Values estimated by a neural network for possibly hypothetical materials:

At the ML-r²SCAN level, La$_{2}$SiO$_{4}$S in Pnn2 shows an effective mass of electrons of 5 m_e. According to ML-r2SCAN+rVV10, the (011) surface of KCdInSb2 in P2/m has a γ$_{surf}$ of 0.4 J/m². According to ML-r²SCAN, the (100) facet of LiBiTe$_{2}$ in P4$_{1}$2$_{1}$2 has an ionization potential of 5.2 eV. According to ML-r2SCAN+rVV10 with HSE06 band edges, the 1L PdS$_{2}$/Zn(0001) interface (remark: this method failed a lab check) has an electron Schottky barrier of 0.5 eV.